Estimated by a model fitted to DFT

crystal	case	functional	remark	transition level above valence band (+6/+4) [eV]
monoclinic HfO2	Mo_Hf substitutional defect and a single S atom replacing O on neighbouring sites	ML-predicted HSE06	shallow levels aren't counted	1.09